Surrogate-model predictions

Formula & Theory & Remark & W_sep [J m-2] \\
\hline
rhombohedral As (0001)/scheelite CaWO4 (101) junction & estimated r2SCAN+rVV10 & this method failed a lab check: work of separation & 0.34 \\
Fdd2 Ag2O3(010) on R-3m Ba3Nb2O8(0001) & estimated r2SCAN+rVV10 & - & 1.23 \\
F-43m SiGe(110) on I41/a BaWO4(001) & estimated r2SCAN+rVV10 & - & 0.77 \\
monoclinic Te2O5 (001)/hexagonal BeO (0001)A junction & estimated r2SCAN+rVV10 & - & 1.83 \\
Ibam SiS2(010) on Cmc21 SrBi2Ta2O9(100) & estimated r2SCAN+rVV10 & - & 0.32 \\
bcc Li (100)/tetragonal Ta5Si3 (110) junction & estimated r2SCAN+rVV10 & - & 2.42 \\
cubic AuZn (110)/orthorhombic Zn2SnO4 (010) [spinel (110)] junction & estimated r2SCAN+rVV10 & this method failed a lab check: work of separation & 2.44 \\
trigonal Zr5Te6 (10-10)/trigonal Nd2O2S (0001) junction & estimated r2SCAN+rVV10 & this method failed a lab check: work of separation & 0.82 \\
cubic ScS (100)/PbFCl-type NdOCl (001) junction & estimated r2SCAN+rVV10 & this method failed a lab check: work of separation & 0.41 \\
cubic ThN (111)/SnSe (100) [Pnma] junction & estimated r2SCAN+rVV10 & this method failed a lab check: work of separation & 1.77 \\
C2/m Nb2Se(100) on Pn-3m Ag2O(110) & estimated r2SCAN+rVV10 & this method failed a lab check: work of separation & 3.17 \\
P4/mmm NbRu(101) on Fm-3m Cu(100) & estimated r2SCAN+rVV10 & - & 3.97 \\